formula  space group  theory  result
Ta4HfMn  P4/mmm  ML-r²SCAN  reflectivity at 633 nm 55.8 %
intermetallic Au$_{2}$Ag$_{4}$ZnGa$_{2}$  #12  ML-r²SCAN  B 102 GPa
KLi$_{2}$AlSi$_{4}$O$_{10}$F$_{2}$  #5  ML-r2SCAN+rVV10  energy of cohesion 5.96 eV/atom
intermetallic Eu$_{3}$Ag$_{2}$In$_{9}$  #71  ML-r²SCAN  universal anisotropic index 0.249
intermetallic CaY$_{4}$Zn$_{5}$  #123  ML-r²SCAN  spectral position of the reflectivity minimum 467 nm
intermetallic LaNiGa$_{2}$Tl$_{4}$  #123  ML-r²SCAN  elastic stiffness C11 89 GPa
intermetallic Ca$_{7}$In$_{15}$Au$_{10}$  #162  ML-r²SCAN  interband contribution to ε$_{2}$ at 2 eV 19.4
Ge$_{2}$IF$_{3}$  #63  ML-r²SCAN  estimated band gap with SOC 3.06 eV